# Approximate values from a learned model for possibly hypothetical materials (not calculations)

ML-r²SCAN run on Gd2(SeO4)3 (space group R-3c) finished: CBM effective mass = 1.24 mₑ